Machine-learning estimates, not calculations

surrogate r2SCAN+rVV10 predicts that P3121 IrGe4(10-11) on P-3m1 Sc2C(0001) has a work of separation of 2.91 J m-2.

surrogate r2SCAN+rVV10 predicts that a cubic HfC(100)/rhombohedral KPrO2(10-14) stack (remark: this method failed a lab check: work of separation) has a work of separation of 0.72 J m-2.

surrogate r2SCAN+rVV10 gives Cmcm ZrSi2(010) on Fm-3m Th(100) a work of separation of 3.6 J m-2.

surrogate r2SCAN+rVV10 gives an α-Al(111)/trigonal SiO2(10-11) stack (remark: this method failed a lab check: work of separation) a work of separation of 2.07 J m-2.

surrogate r2SCAN+rVV10 gives VN(001) covered by Ce(111) (remark: this method has passed no lab check, and failed one on pairs that react) a work of separation of 2.65 J m-2.

surrogate r2SCAN+rVV10 gives a bcc Cs(100)/hexagonal BeO(10-10) stack (remark: this method failed a lab check: work of separation) a work of separation of 0.46 J m-2.

surrogate r2SCAN+rVV10 predicts that a hexagonal Ti2AlC(0001)/monoclinic Ga4GeO8(20-1) stack (remark: this method failed a lab check: work of separation) has a work of separation of 3.34 J m-2.

surrogate r2SCAN+rVV10 predicts that Pm-3m ThRh3(100) on Pm-3m VIr3(100) has a work of separation of 6.07 J m-2.